TiSiSe (P4/nmm), (001) surface by ML-RPBE -> Ead of H using RPBE 0.84 eV
(2 0 -1) Pt3MnS8 surface (No. 12) by an ML model of the study of adsorption in HSE06 (starting from r2SCAN's structures) -> CO adsorption energy (HSE06) -0.35 eV
ZnSiAs2 (zinc silicon diarsenide) (No. 122), (1 1 0) slab by an ML model of the study of adsorption in HSE06+D4 (starting from r2SCAN's structures) -> energy of adsorption of hydrogen from D4-corrected HSE06 -0.12 eV
(0 1 0) NiNTe surface (No. 14) by an ML model of the study of adsorption in HSE06+D4 (starting from r2SCAN's structures) -> energy of adsorption of hydrogen from D4-corrected HSE06 0.10 eV